Machine-learning estimates, not calculations

Compound & Space group & Case & Method & Remark & Result \\
\hline
ZnSe & F-43m & C migration by the vacancy mechanism, zinc-blende, on Se's site, paired with a vacancy of Se, charge -2 & estimated r2SCAN & - & kinetic barrier to long-range diffusion 2.28 eV \\
HfO2 & Pca21 & C_i interstitial paired with a Ni_i interstitial & estimated HSE06 & - & reaction energy gain for C_i(+4) + Ni_i(+1) → C_i–Ni_i(+5) -0.68 eV \\
4H-SiC & P63mc & As on Si's site next to vanadium (V, which isn't a vacancy) on C's site & ML-hybrid DFT (HSE06) & shallow levels aren't counted & (1+/2+) level relative to the valence band maximum 1.25 eV \\
α-quartz SiO2 & - & vacancy of Si next to interstitial N & estimated HSE06 & shallow levels aren't counted & +2/+1 ionization level above the VBM 0.9 eV \\
Ta & Im-3m & magnesium migration by the vacancy mechanism, bcc, on Ta's site, paired with a vacancy of Ta & ML-r2SCAN & - & activation energy for migration 0.78 eV \\
crystalline InGaZnO4, with Ga and Zn ordered in rows & - & Zn on In's site next to interstitial O & ML-HSE06 & shallow levels aren't counted & transition level for +1/0 relative to the VBM 0.4 eV \\
SiGe, ordered as zinc blende (the real alloy is random) & - & one B atom in place of a host Si atom adjacent to substitutional Zn on the Si site & ML-HSE06 & - & fixed-charge binding energy (q = -2) -0.19 eV \\
α-Al2O3 & - & C_i defect directly beside Fe at a site normally held by Al & estimated HSE06 & shallow levels aren't counted & 0/-1 level, VBM-referenced 4.32 eV \\
In0.5Ga0.5As, with In and Ga in alternate (001) planes (the real alloy is mostly random) & - & nearest-neighbor pair of Ge replacing a Ga atom and C on the In site & ML-predicted HSE06 & - & binding energy for C_In(+1) + Ge_Ga(+1) → C_In–Ge_Ga(+2) -0.2 eV \\
diamond cubic silicon & Fd$\bar{3}$m & complex formed by a substitutional Fe dopant and a vanadium interstitial & estimated HSE06 & - & binding energy (positive if they attract) (Fermi level at the conduction band's bottom) 0.82 eV \\
wurtzite AlN & - & mobile interstitial Pt [+2] & ML-estimated r2SCAN & - & rate-limiting migration barrier 1.69 eV \\
monoclinic ZrO2 & - & C on the Zr sublattice in the first coordination shell of one Ca atom in place of a host Zr atom & ML-estimated HSE06 & - & binding energy of the pair in charge state +1 1.42 eV \\